ML estimates for materials that may not exist.

monolayer HfS2 on Zr(10-10) was studied in ML-r2SCAN+rVV10, where its unrelaxed W_sep equals 2.88 J/m².